Machine-learning estimates for possibly hypothetical materials (not simulated directly):

With ML-r2SCAN+rVV10, we obtain for CuAl2SbO6 (R3, #146) an energy separation to the next valence band of the same spin of 0.01 eV.
With ML-r2SCAN+U+rVV10, we obtain for triclinic FeCr$_{2}$Ca$_{2}$H$_{12}$F$_{6}$ (P$\bar{1}$, triclinic) an energy separation to the next valence band of the same spin of 0.61 eV.